Approximate values from a learned model for materials that may not exist.

Within ML-r2SCAN+rVV10, Ge<sub>30</sub>Se<sub>8</sub>Te<sub>62</sub> glass (remark: a learned potential made the glass) is found to have a dens. of 5.28 g/cm^3. orthorhombic Tb<sub>3</sub>Ga<sub>5</sub> in Pnma was studied in ML-r2SCAN meta-GGA, where its modulus of rigidity (G) equals 45.7 GPa. the V(110)–BaSO<sub>4</sub>(001) interface was studied in ML-r2SCAN+rVV10 with HSE06 band edges, where its electron injection barrier equals 2.74 eV. Within ML-r2SCAN meta-GGA, cubic In<sub>2</sub>CuGePdPt in F-43m is found to have a plasma frequency of 7.08 eV. Ba<sub>3</sub>Ca deposited on amorphous ZrO<sub>2</sub>, interfacial oxygen 2 nm⁻² was studied in ML-r2SCAN meta-GGA (remark: a learned potential made the glass), where its W<sub>sep</sub> (unrelaxed) equals 3.28 J/m^2. Within ML-r2SCAN+rVV10 with HSE06 band edges, the In(001)/PdSe<sub>2</sub> monolayer contact (remark: this method failed a lab check) is found to have an electron injection barrier of 0.65 eV. Within ML-r2SCAN meta-GGA, Al<sub>0.45</sub>La<sub>0.41</sub>Y<sub>0.14</sub>O<sub>1.5</sub> glass (remark: a learned potential made the glass) is found to have a static dielectric constant of 17.0. monoclinic Ga<sub>7</sub>AsSe<sub>20</sub> in Cm (temperature: 300) was studied in ML-r2SCAN+rVV10, where its isotopically pure average lattice thermal conductivity at 300 K (r2SCAN, BTE) equals 1.45 W/mK.